Compound & Space group & System & Theory & Result \\
\hline
triclinic MnIn2Te3S & No. 1 & - & ML-r2SCAN+rVV10 & mh* 0.9 mₑ \\
trigonal ZrZnAsN & No. 156 & - & ML-r2SCANh & static dielectric constant ε0 37 \\
tetragonal GdRhSi3 & No. 107 & (001) facet & an ML model of the study of adsorption in HSE06+D4 (starting from r2SCAN's structures) & adsorption energy ΔE_S calculated with HSE06+D4 -2.4 eV \\
Zr4TiRu5 & P4/mmm & - & ML-DFT (r2SCAN) & shear modulus μ 92 GPa \\